These calculated values have been blurred a little, so none is exact

| Formula | Symmetry | Case | Method | Remark | Result |
|---|---|---|---|---|---|
| monoclinic HfO2 | - | nearest-neighbor pair of Mg substituting for Hf and Lu replacing a Hf atom | approximate HSE06 | the host may rearrange around Lu_Hf–Mg_Hf(-1) | ε(-1/-3) − E_V 1.69 eV |
| beta-Ga2O3 | C2/m | F_O-Zn_Ga pair | approximate HSE06 | - | transition level above valence band (+1/0) 0.5 eV |